Output of a DFT surrogate for possibly hypothetical materials (not first-principles results):

Pd(111) on a Ca3V2O8(11-2) substrate was studied in ML-r²SCAN+rVV10 with HSE06 band edges (remark: this method failed a lab check), where its n-type SBH equals 1.49 eV.
CuAu(101) on a SnO2(101) substrate was studied in ML-r²SCAN+rVV10 with HSE06 band edges (remark: this method failed a lab check), where its n-type SBH equals 0.13 eV.
Mo2C(101) on a WSe2(0001) substrate was studied in ML-r²SCAN+rVV10 with HSE06 band edges (remark: this method failed a lab check), where its n-type SBH equals 0.52 eV.
Within ML-r²SCAN+rVV10 with HSE06 band edges, NiSi(001) on a CdGeAs2(110) substrate (remark: this method failed a lab check) is found to have an n-type SBH of 0.04 eV.
Within ML-r²SCAN+rVV10 with HSE06 band edges, ThIr5(11-21) on a SrO(100) substrate (remark: this method failed a lab check) is found to have an n-type SBH of 1.74 eV.
Fm-3m Ag(100) on R-3m SnSb2Te4(0001) was studied in ML-r²SCAN+rVV10 with HSE06 band edges (remark: this method failed a lab check), where its n-type SBH equals -0.24 eV.
ZrN(100) on a GaP(100) substrate was studied in ML-r²SCAN+rVV10 with HSE06 band edges (remark: this method failed a lab check), where its n-type SBH equals 1.17 eV.
HoAs(100) on a Ba3Nb2O8(0001) substrate was studied in ML-r²SCAN+rVV10 with HSE06 band edges (remark: this method failed a lab check; 4f levels left out), where its n-type SBH equals 1.65 eV.
Within ML-r²SCAN+rVV10 with HSE06 band edges, FeNi3(100) on an AlGaAs2(001) [zincblende (100)] substrate (remark: this method failed a lab check) is found to have an n-type SBH of 1.05 eV.
Within ML-r²SCAN+rVV10 with HSE06 band edges, AcH2(110) on a CdSnP2(110) substrate (remark: this method failed a lab check) is found to have an n-type SBH of 0.09 eV.
Ni3C(11-23) on a cubic ZnS(100) substrate was studied in ML-r²SCAN+rVV10 with HSE06 band edges (remark: this method failed a lab check), where its n-type SBH equals 1.76 eV.
FeNi3(110) on a Sn2S3(101) substrate was studied in ML-r²SCAN+rVV10 with HSE06 band edges (remark: this method failed a lab check), where its n-type SBH equals 0.53 eV.